Output of a DFT surrogate for known or invented materials

Crystal	Symmetry	Theory	Reflectivity below the band gap
Mn5YCa2Rb6F24	Cmm2, No. 35	ML-HSE06	0.0361
Gd2Ti4O11 (gadolinium titanium oxide)	C2/c, No. 15	ML-r2SCAN and HSE06	0.133
PbVO3Cl	Pnma	ML-HSE06	0.142
Sc4Sn3O12	P-1	ML-HSE06	0.111
CaSeO4	Cmcm	ML-r2SCAN+U and HSE06	0.0568
NbTaOF8	P2_1, No. 4	ML-HSE06	0.0448
IrAs3O9	P-1, No. 2	ML-HSE06	0.084
ZnI2	Ibam	ML-r2SCAN and r2SCAN+rVV10	0.114
Ca4N2Se	Cmcm	ML-HSE06	0.167
La4Gd4O11Cl2	C2/c, No. 15	ML-r2SCAN and HSE06	0.105
BaZr2F10	C2/c	ML-r2SCAN	0.0425
MgInAlO4 (magnesium indium aluminum oxide)	P2/m, No. 10	ML-r2SCAN	0.086
YScS3 (yttrium scandium sulfide)	Ibca, No. 73	ML-HSE06	0.171
TaTiF7 (tantalum titanium fluoride)	P2, No. 3	ML-r2SCAN+U+rVV10 and HSE06	0.0464
CaCuTa2O7 (calcium copper tantalum oxide)	Immm, No. 71	ML-HSE06	0.127
GaCaSiN3	P2_1, No. 4	ML-r2SCAN	0.135
ZnCrO3 (zinc chromium oxide)	P-1, No. 2	ML-r2SCAN+U and HSE06	0.165
Ge2CO3	Cmce, No. 64	ML-HSE06	0.104
Rb2GeSe3	P-1, No. 2	ML-r2SCAN and r2SCAN+rVV10	0.110
BaSrPdO3 (barium strontium palladium oxide)	C2/m, No. 12	ML-HSE06	0.136
BaYAgSe3	Cmcm	ML-HSE06	0.185
CsCu2Sc3Se6 (cesium copper scandium selenide)	C2/m, No. 12	ML-r2SCAN and r2SCAN+rVV10	0.238
SrZr2O5	C2/m	ML-HSE06	0.101
Sc3SiSe4Ge	P2_1/c, No. 14	ML-HSE06	0.312
NaInF3 (sodium indium fluoride)	C2/m, No. 12	ML-r2SCAN and HSE06	0.0475
Sr5S7	Cm	ML-HSE06	0.122
MgZnTe2 (magnesium zinc telluride)	I-42d, No. 122	ML-r2SCAN and r2SCAN+rVV10	0.181
YTmP2O8	I-4m2, No. 119	ML-r2SCAN+U and HSE06	0.071
CaMgCr2O8	C2/m	ML-HSE06	0.082
ScRhO3 (scandium rhodium oxide)	R-3, No. 148	ML-HSE06	0.164
Fe4Hf3O12	P-1	ML-r2SCAN	0.170
Bi6SnO16N2	C2, No. 5	ML-HSE06	0.125